{"compound": "cubic DyLu3Hg4 intermetallic", "space_group": "Im-3m", "method": "ML-DFT (r2SCAN)", "ω_p [eV]": 4.43}
{"compound": "tetragonal ZrCo5Ru4 intermetallic", "space_group": "P4/mmm", "method": "ML-DFT (r2SCAN)", "ω_p [eV]": 4.06}
{"compound": "tetragonal Mg2Sc15Cr2Ru11 intermetallic", "space_group": "P4/mmm", "method": "ML-DFT (r2SCAN)", "ω_p [eV]": 3.24}
{"compound": "rhombohedral Ir12Nd9S3O5", "space_group": "R-3m", "method": "ML-DFT (r2SCAN)", "ω_p [eV]": 2.19}
{"compound": "orthorhombic yttrium nickel silicide (Y3Ni2Si3)", "space_group": "Cmcm", "method": "ML-DFT (r2SCAN)", "ω_p [eV]": 2.58}
{"compound": "monoclinic Y12HfSb2Ir4Se7", "space_group": "C2/m", "method": "ML-r2SCAN+rVV10", "ω_p [eV]": 1.86}
{"compound": "monoclinic La4BiPAl2", "space_group": "P2/m", "method": "ML-r2SCAN+rVV10", "ω_p [eV]": 2.06}
{"compound": "Si2Ge4Pd5F", "space_group": "I4/m", "method": "ML-DFT (r2SCAN)", "ω_p [eV]": 3.58}
{"compound": "monoclinic aluminum indium copper germanide (AlInCuGe6)", "space_group": "P2/m", "method": "ML-DFT (r2SCAN)", "ω_p [eV]": 3.33}
{"compound": "orthorhombic Ca3La3Ir4Rh8 intermetallic", "space_group": "Pnnn", "method": "ML-DFT (r2SCAN)", "ω_p [eV]": 3.10}
{"compound": "trigonal Sc3YGe2Se2", "space_group": "P3m1", "method": "ML-DFT (r2SCAN)", "ω_p [eV]": 2.09}
{"compound": "hexagonal calcium aluminum antimonide (Ca10Al3Sb3)", "space_group": "P-62m", "method": "ML-DFT (r2SCAN)", "ω_p [eV]": 1.50}